# Output of a DFT surrogate for real and hypothetical materials (not calculations)

## rhombohedral Mg8Co (R-3, no. 148)
ML-r²SCAN results
formation enthalpy: 0.10 eV per atom

## tetragonal Y3PdZn2 (P4/mmm, no. 123)
ML-r²SCAN results
formation enthalpy: -0.56 eV per atom

## Tl3PS4 (I-43m)
ML-r²SCAN results
formation enthalpy: -0.47 eV per atom

## Sr3GaHfTaO9 (P3m1)
ML-r²SCAN results
formation enthalpy: -3.23 eV per atom

## Y2ZnIn (P4/mmm)
ML-r²SCAN results
formation enthalpy: -0.52 eV per atom

## monoclinic Rb3ScO(CO3)(O2)2 (Cm, no. 8)
ML-r²SCAN results
formation enthalpy: -1.88 eV per atom

## orthorhombic ZrAu2In2 (Pbcm, no. 57)
ML-r²SCAN results
formation enthalpy: -0.42 eV per atom

## orthorhombic YVTe2 (Pmna, no. 53)
ML-r2SCAN+rVV10 results
formation enthalpy: -1.11 eV per atom